ML-r²SCAN+U gives the Al–In exchange defect in orthorhombic AlInZn2O5 (space group Ima2, orthorhombic) (charge: 0) a formation energy of a pair of neighbouring anti-site defects of 0.51 eV.